Approximate values from a learned model (not calculations).

KCrPuO₆ [P2₁2₁2₁, #19] by ML-r2SCAN meta-GGA => m_h* 13.1 m_0